Approximate values from a learned model for possibly hypothetical materials.

[ML-HSE06 with spin-orbit coupling where it matters] Sr3In(BO3)3 (space group R-3), carriers: electrons: m_e* = 0.56 m0
[ML-r2SCAN+rVV10] a-S-Se-Sb (9 at.% Se and 5 at.% Sb, balance S) (remark: a learned potential made the glass): modulus of elasticity = 10.6 GPa
[ML-r²SCAN] a-Se-Ga-Ge (33 at.% Ga and 32 at.% Ge, balance Se) (remark: a learned potential made the glass): static dielectric constant = 16.6
[ML-r2SCAN+rVV10] amorphous Zr50La43Hf7 oxide (remark: a learned potential made the glass): density = 6.09 g/cm^3
[ML-r²SCAN] Ra2CuS3 (space group Pnma), (111) surface plane: specific surface energy = 0.42 J m-2
[ML-r2SCAN+rVV10] bilayer MoS (remark: this method failed a lab check): W_sep = 0.404 J m-2
[ML-r2SCAN+rVV10 with HSE06 band edges] monolayer GeS on Cd(10-10) (remark: this method failed a lab check): n-type barrier height = 0.84 eV
[ML-HSE06 + spin-orbit coupling] junction between CdMgS (Cd content 6.25%) and SiGe (Ge content 84.375%) on AlAs0.5P0.5(110) (remark: this method failed a lab check): valence-band offset (Cd0.0625Mg0.9375S minus Si0.15625Ge0.84375) = -2.49 eV
[ML-r²SCAN] largely disordered Ag3Y on a-HfO2, interfacial oxygen 2 nm⁻² (remark: a learned potential made the glass): unrelaxed work of separation = 3.46 J m-2
[an ML model of a learned potential] amorphous silicon aluminum yttrium oxide (Si0.52Al0.25Y0.23O1.76): density = 3.07 g/cm^3
[ML-r2SCAN+U and HSE06] NiV(BO3)2 (space group P-1): ε_∞ = 4.35
[ML-HSE06] amorphous Sr76Se24 oxynitride with 35% N (remark: a learned potential made the glass): predicted bandgap energy with band tails included = 2.84 eV
[ML-r²SCAN] largely disordered Hf3Ru on a-HfO2 (remark: a learned potential made the glass): unrelaxed work of separation = 4.11 J m-2
[ML-r²SCAN] NaMg4Ti (space group Pmma), (001) surface plane: specific surface energy = 0.49 J m-2
[ML-r²SCAN] NaAgS (space group Fddd), T/K = 300: lattice thermal conductivity without isotope scattering = 1.01 W/m·K
[ML-r²SCAN] YAu3In (space group Pmmn): rigidity modulus = 25.8 GPa
[ML-PBEsol] Lu3Ti4Sn2C5N5 (space group Pmmm): room-temperature resistivity = 29.4 uOhm cm
[ML-r2SCAN+rVV10] Ca4SbTeAsN2 (space group Cmcm) (remark: without LO-TO splitting): ω_max(Γ) = 685 cm⁻¹
[ML-r²SCAN] HfCaN2 (space group P-421m): ε_∞ = 6.59
[ML-r2SCAN+rVV10] Ti3Sb metallic glass (remark: a learned potential made the glass): formation energy E_f = -0.30 eV/atom
[ML-r²SCAN] Rb3TcN3 (space group P21/c): static ε_r = 9.6
[ML-r²SCAN] BaMgHfPbO6 (space group F-43m), (111) surface plane: specific surface energy = 1.29 J m-2
[ML-r2SCAN with HSE06 band edges] MoIr3 on GaN(000-1) (remark: this method failed a lab check): n-type barrier height = 1.34 eV
[ML-r2SCAN+rVV10 with HSE06 band edges] Tl(0001)/LiTaO3(11−20) interface: n-type barrier height = 0.88 eV
[ML-r2SCAN with HSE06 band edges] Mg3SeS2 (space group Immm), Cl_Se, at the chemical potential limit most favorable to the defect (remark: further charges may be stable): ΔH_f (E_F = E_VBM + E_g/2) = -0.59 eV
[ML-r2SCAN+rVV10] HoMnAsS (space group Cmc21): formation energy per atom = -1.49 eV/atom
[ML-r2SCAN+U] Li2Mn(O2)3 (space group R-3), (11-20) surface plane: specific surface energy = 0.46 J m-2
[ML-HSE06 + spin-orbit coupling] junction between GaAsSb (Sb content 56.25%) and AlAsSb (Sb content 25%) on Si(001) (remark: this method failed a lab check): valence-band offset (GaAs0.4375Sb0.5625 minus AlAs0.75Sb0.25) = 0.83 eV
[ML-r2SCAN+rVV10] amorphous lead germanium lanthanum silicon oxide (Pb0.53Ge0.25La0.16Si0.06O1.39) (remark: a learned potential made the glass): modulus of elasticity = 40.3 GPa
[ML-r²SCAN] Fe2MnGa (space group Fm-3m): plasma frequency = 3.49 eV
[an ML model of a dielectric-dependent hybrid + spin-orbit coupling] SrHfO3/BaSnO3 on PrScO3(001) (remark: this method failed a lab check): valence-band offset (SrHfO3 minus BaSnO3) = 0.14 eV
[an ML model of a dielectric-dependent hybrid + spin-orbit coupling] junction between AgNbO3 and Ca0.5Pb0.5SnO3 on LaAlO3(001) (remark: this method failed a lab check): valence-band offset (AgNbO3 minus Ca0.5Pb0.5SnO3) = -0.01 eV